Surrogate-model predictions

At the ML-estimated r2SCAN+rVV10 level, Cu3Au(111) on KBr(110) (rock salt structure) (remark: this method failed a lab check: a work of adhesion's change between two substrates) shows a work of separation W_sep of 0.49 J m-2. According to ML-estimated r2SCAN+rVV10, a film of Pt2Ge3(100) [Pnma] on SrAg5(10-10) [P6/mmm] has a work of separation W_sep of 1.97 J m-2. According to ML-estimated r2SCAN+rVV10, a film of CoSn2(101) [I4/mcm] on GaSb(110) [F-43m] (remark: this method failed a lab check: work of separation) has a work of separation W_sep of 0.88 J m-2. According to ML-estimated r2SCAN+rVV10, Pm-3m NdCd(111) on P-3m1 Ge2As2Te5(0001) (remark: this method failed a lab check: work of separation) has a work of separation W_sep of 2.02 J m-2. According to ML-estimated r2SCAN+rVV10, a film of LaB6(111) [Pm-3m] on LaNi2(110) [Fd-3m] has a work of separation W_sep of 2.42 J m-2. According to ML-estimated r2SCAN+rVV10, Pm-3m ScPt3(110) on Pnma SrIn2O4(001) (remark: this method failed a lab check: work of separation) has a work of separation W_sep of 1.9 J m-2. At the ML-estimated r2SCAN+rVV10 level, I-42d CdGeAs2(110) on R-3m CsICl2(01-12) shows a work of separation W_sep of 0.33 J m-2. According to ML-estimated r2SCAN+rVV10, a film of Ti(10-11) [P63/mmc] on Ti2GaC(0001) [P63/mmc] has a work of separation W_sep of 4.2 J m-2. According to ML-estimated r2SCAN+rVV10, I-43m Ca4Al6O13(100) on P4/nmm PbClF(001) has a work of separation W_sep of 0.37 J m-2. According to ML-estimated r2SCAN+rVV10, a film of OsAl2(001) [I4/mmm] on RbHoSe2(11-20) [R-3m] has a work of separation W_sep of 0.98 J m-2. At the ML-estimated r2SCAN+rVV10 level, a film of LaSe(100) [Fm-3m] on MoP(10-10) [P-6m2] shows a work of separation W_sep of 2.3 J m-2. According to ML-estimated r2SCAN+rVV10, Fm-3m Co2MnSi(110) on C2/c BiO2(100) (remark: this method failed a lab check: work of separation) has a work of separation W_sep of 0.99 J m-2. At the ML-estimated r2SCAN+rVV10 level, a film of Sn(100) [I41/amd] on RbBr(100) [Fm-3m] (remark: this method failed a lab check: work of separation) shows a work of separation W_sep of 0.23 J m-2. At the ML-estimated r2SCAN+rVV10 level, P6/mmm YGa2(0001) on P-6m2 WC(10-10) shows a work of separation W_sep of 3.93 J m-2. At the ML-estimated r2SCAN+rVV10 level, a film of SrBi2O4(100) [C2/m] on CdSnAs2(110) [I-42d] shows a work of separation W_sep of 0.49 J m-2. At the ML-estimated r2SCAN+rVV10 level, a film of K2PtCl4(001) [P4/mmm] on PbTe(100) [Fm-3m] shows a work of separation W_sep of 0.2 J m-2. At the ML-estimated r2SCAN+rVV10 level, a film of Ru7B3(10-10) [P63mc] on Fe(110) [Im-3m] shows a work of separation W_sep of 4.74 J m-2. According to ML-estimated r2SCAN+rVV10, Ir(111) on YVO4(100) (zircon structure) (remark: this method failed a lab check: a work of adhesion's change between two substrates) has a work of separation W_sep of 0.99 J m-2. At the ML-estimated r2SCAN+rVV10 level, baryte-structured BaSO4(100) with a Sr(001) overlayer (remark: this method failed a lab check: a work of adhesion's change between two substrates) shows a work of separation W_sep of 0.9 J m-2. At the ML-estimated r2SCAN+rVV10 level, a film of Cu(110) [Fm-3m] on Co2Si(100) [Pnma] shows a work of separation W_sep of 4.32 J m-2. According to ML-estimated r2SCAN+rVV10, a film of MoP2(010) [Cmc21] on CsHgF3(110) [Pm-3m] (remark: this method failed a lab check: work of separation) has a work of separation W_sep of 1.09 J m-2. At the ML-estimated r2SCAN+rVV10 level, a film of TiSe2(0001) [P-3m1] on MgRh2O4(111) [Fd-3m] (remark: this method failed a lab check: work of separation) shows a work of separation W_sep of 1.4 J m-2. At the ML-estimated r2SCAN+rVV10 level, a film of Hf2Si(101) [I4/mcm] on HfO2(100) [Pca21] (remark: this method failed a lab check: work of separation) shows a work of separation W_sep of 2.1 J m-2. At the ML-estimated r2SCAN+rVV10 level, Pm-3m SrMg(111) on Pm-3m BaSnO3(110) (remark: this method failed a lab check: work of separation) shows a work of separation W_sep of 2.46 J m-2.